Output of a DFT surrogate for materials that may not exist (not first-principles results)

[ML-RPBE] DyCuSn (Pm), (101) surface: RPBE-calculated adsorption energy E_ads for CO = -1.3 eV
[ML-r2SCAN+rVV10] triclinic C13H15N5O2S (#2): bulk modulus B = 13 GPa
[ML-r2SCAN meta-GGA] trigonal IrTl2F6 (#164): CBM effective mass = 33 m_0
[ML-r2SCAN+rVV10] monoclinic AlGa2SbTe3 (#8), (511) face: specific surface energy = 0.5 J/m²
[ML-r2SCAN with HSE06 band edges] monoclinic C8H7NO3S (#11), substitutional Si impurity at the N site (SiN) (remark: further charges may be stable): trap level E_t − E_v (+1/0) = 1.4 eV
[ML-r2SCAN meta-GGA] tetragonal LiBC (#109), (100) face: work function = 2.9 eV
[ML-r2SCAN, from the Fermi surface] Y11S14 (Cm): average plasma frequency = 2.5 eV
[ML-r2SCAN meta-GGA] monoclinic AlScZnO4 (#10): static dielectric constant = 14